ML-DFT (PBEsol) gives Ba3CuIn in C2/m, no. 12 a predicted electronic band gap of 0.00 eV.